Estimated by a model fitted to DFT

| Compound | Functional | Remark | Result |
|---|---|---|---|
| CdBr2(0001) [4H polytype]/Al5C3N(0001) | ML-predicted r²SCAN+rVV10 | - | work of interfacial separation 0.3 J m-2 |
| CdZnTe2(112) [zincblende (110)]/ZnSnSb2(110) | ML-predicted r²SCAN+rVV10 | - | work of interfacial separation 1 J m-2 |
| Pm-3m PrMg(111) on Fm-3m Cu(111) | ML-predicted r²SCAN+rVV10 | - | work of interfacial separation 2.3 J m-2 |
| InSb(110)/LaTaO4(100) | ML-predicted r²SCAN+rVV10 | - | work of interfacial separation 0.4 J m-2 |
| Ta2N(0001)/TiSb2(112) | ML-predicted r²SCAN+rVV10 | - | work of interfacial separation 3.8 J m-2 |
| Ru2Si(100)/Li(110) | ML-predicted r²SCAN+rVV10 | - | work of interfacial separation 2.7 J m-2 |
| cubic GaN(111)A/Si(111) | ML-predicted r²SCAN+rVV10 | - | work of interfacial separation 3.4 J m-2 |
| P4mm PbTiO3(100) on I-42d CuPN2(101) | ML-predicted r²SCAN+rVV10 | - | work of interfacial separation 1.5 J m-2 |
| Fm-3m NiSi2(110) on R-3m Cs2O(10-14) | ML-predicted r²SCAN+rVV10 | this method failed a lab check: work of separation | work of interfacial separation 0.6 J m-2 |
| P63/mmc Tm(0001) on Pm-3n Nb3Pt(111) | ML-predicted r²SCAN+rVV10 | - | work of interfacial separation 3.7 J m-2 |
| Li3Sb(111)/CoF2(100) | ML-predicted r²SCAN+rVV10 | - | work of interfacial separation 1.2 J m-2 |
| MoP(10-11)/Ba2Nb5O9(001) | ML-predicted r²SCAN+rVV10 | - | work of interfacial separation 1.9 J m-2 |
| CaZrO3(100)/Na2PtO2(010) | ML-predicted r²SCAN+rVV10 | - | work of interfacial separation 1.1 J m-2 |
| BaZnF4(010)/KErS2(10-14) | ML-predicted r²SCAN+rVV10 | - | work of interfacial separation 0.6 J m-2 |
| P42/mnm MoO2(101) on I4/mcm Ta5Si3(101) | ML-predicted r²SCAN+rVV10 | - | work of interfacial separation 3.5 J m-2 |
| RuB2(001)/Nb2O5(100) | ML-predicted r²SCAN+rVV10 | this method failed a lab check: work of separation | work of interfacial separation 1.9 J m-2 |
| Pm-3m Ba3SnO(110) on Cmcm ZrGe2(010) | ML-predicted r²SCAN+rVV10 | - | work of interfacial separation 1.3 J m-2 |
| Al(111)/RuB2(001) | ML-predicted r²SCAN+rVV10 | - | work of interfacial separation 4.3 J m-2 |
| NbGa3(001)/Cu3Au(100) | ML-predicted r²SCAN+rVV10 | - | work of interfacial separation 4.1 J m-2 |
| Fm-3m Co2MnGe(111) on P-3m1 La2O3(01-11) | ML-predicted r²SCAN+rVV10 | this method failed a lab check: work of separation | work of interfacial separation 1.7 J m-2 |
| Mg4Nb2O9(0001)/MgTiO3(0001) | ML-predicted r²SCAN+rVV10 | - | work of interfacial separation 2.6 J m-2 |
| Mg3Nb6O11(11-20)/Bi2Sn2O7(110) | ML-predicted r²SCAN+rVV10 | - | work of interfacial separation 2.5 J m-2 |
| Cu3Au(111)/Ir(111) | ML-predicted r²SCAN+rVV10 | - | work of interfacial separation 4.3 J m-2 |
| Cs2O(0001)/GaPO4(0001) | ML-predicted r²SCAN+rVV10 | - | work of interfacial separation 1.1 J m-2 |
| ScPt3(111)/NbSb2(10-1) | ML-predicted r²SCAN+rVV10 | - | work of interfacial separation 2.2 J m-2 |
| AlP(100)/ZnAl2Se4(100) | ML-predicted r²SCAN+rVV10 | - | work of interfacial separation 1.7 J m-2 |
| P6222 TaGe2(10-11) on I4/mmm In(110) | ML-predicted r²SCAN+rVV10 | - | work of interfacial separation 1.7 J m-2 |
| Pm-3m TbZn(111) on Pnma SrCaGe(100) | ML-predicted r²SCAN+rVV10 | this method failed a lab check: work of separation | work of interfacial separation 1.6 J m-2 |
| TiAl(101)/TaSi2(10−11) (C40 type) | ML-predicted r²SCAN+rVV10 | this method has passed no lab check, and failed one on pairs that react | work of separation (WoS) 3.4 J m-2 |
| Rh(111)/CaGeN2(001) | ML-predicted r²SCAN+rVV10 | this method failed a lab check: work of separation | work of interfacial separation 2.8 J m-2 |
| Imma BaAg2(011) on Imm2 SrSi6N8(110) | ML-predicted r²SCAN+rVV10 | this method failed a lab check: work of separation | work of interfacial separation 1.8 J m-2 |
| hexagonal Co(10-10)/LiPd(10-11) | ML-predicted r²SCAN+rVV10 | - | work of interfacial separation 2.7 J m-2 |